Within ML-r2SCAN+rVV10, CdK2CsBr5 (I4/mcm) is found to have a conduction-band effective mass of 0.46 m_0.
Within ML-r2SCAN+rVV10, RbMg2AlSe4 (I-42m) is found to have a conduction-band effective mass of 0.252 m_0.
SnNi2MgCsBr9 (P3m1) was studied in ML-r2SCAN+rVV10, where its conduction-band effective mass equals 10.2 m_0.
LiSr2Na2CsCl8 (P21) was studied in ML-r2SCAN+rVV10, where its conduction-band effective mass equals 0.47 m_0.
RbK2InCl6 (R3) was studied in ML-r2SCAN+rVV10, where its conduction-band effective mass equals 0.90 m_0.
LiK2Br3 (Pnma) was studied in ML-r2SCAN+rVV10, where its conduction-band effective mass equals 0.39 m_0.
NiCoTaHfSi2 (R3m) was studied in ML-r2SCAN, where its conduction-band effective mass equals 1.11 m_0.
Within ML-r2SCAN, La3NbO7 (P1) is found to have a conduction-band effective mass of 4.0 m_0.
Within ML-r2SCAN+rVV10, In2ZrS3 (P21/m) is found to have a conduction-band effective mass of 0.66 m_0.
Within ML-r2SCAN, NbNaO3 (Pnma) is found to have a conduction-band effective mass of 0.56 m_0.
InNa3As2 (P21/c) was studied in ML-r2SCAN, where its conduction-band effective mass equals 0.111 m_0.
CrAl2Li2O5 (C2/m) was studied in ML-r2SCAN+U, where its conduction-band effective mass equals 2.25 m_0.
MnSr2SbN (Cmc21) was studied in ML-r2SCAN+rVV10, where its conduction-band effective mass equals 0.75 m_0.
Sm2CuIrO6 (P31m) was studied in ML-r2SCAN, where its conduction-band effective mass equals 4.5 m_0.
CeSrCs2O4 (P2/m) was studied in ML-r2SCAN, where its conduction-band effective mass equals 16.7 m_0.
Within ML-r2SCAN+U, BiAg2CsF8 (P2/m) is found to have a conduction-band effective mass of 6.9 m_0.
Zr6SiBr12 (R-3) was studied in ML-r2SCAN+rVV10, where its conduction-band effective mass equals 2.8 m_0.
Within ML-r2SCAN+rVV10, TlSrIO6 (P312) is found to have a conduction-band effective mass of 0.48 m_0.
Within ML-r2SCAN+U, CoSr2KO5 (I4/mcm) is found to have a conduction-band effective mass of 7.6 m_0.
Within ML-r2SCAN, Li3RbSiO4 (P21) is found to have a conduction-band effective mass of 0.52 m_0.
TlCuPTeSe2 (P-1) was studied in ML-r2SCAN+rVV10, where its conduction-band effective mass equals 0.54 m_0.
Within ML-r2SCAN, Sn2Sr2Ba2K2O9 (P63/mmc) is found to have a conduction-band effective mass of 0.44 m_0.
Within ML-r2SCAN, Cs2Mg(TeO4)2·6H2O (P21/c) is found to have a conduction-band effective mass of 0.70 m_0.
Within ML-r2SCAN+rVV10, ZnTl2Cl8 (C2/m) is found to have a conduction-band effective mass of 0.50 m_0.
Ga2CaBr8 (P3m1) was studied in ML-r2SCAN+U+rVV10, where its conduction-band effective mass equals 0.46 m_0.
PuCu2Cl8 (P-1) was studied in ML-r2SCAN+U, where its conduction-band effective mass equals 12.6 m_0.
C11H17FO5 (P21) was studied in ML-r2SCAN+rVV10, where its conduction-band effective mass equals 8.2 m_0.
CaSr8BaSi4Se8 (Pmn21) was studied in ML-r2SCAN+rVV10, where its conduction-band effective mass equals 0.54 m_0.
Within ML-r2SCAN, NO2F (Fmm2) is found to have a conduction-band effective mass of 3.9 m_0.
Within ML-r2SCAN, NbKO2F2 (P21/m) is found to have a conduction-band effective mass of 1.39 m_0.
Cs3SnTe3 (P21/c) was studied in ML-r2SCAN+rVV10, where its conduction-band effective mass equals 1.12 m_0.
UAg2Tl2S4 (C2/m) was studied in ML-r2SCAN, where its conduction-band effective mass equals 3.4 m_0.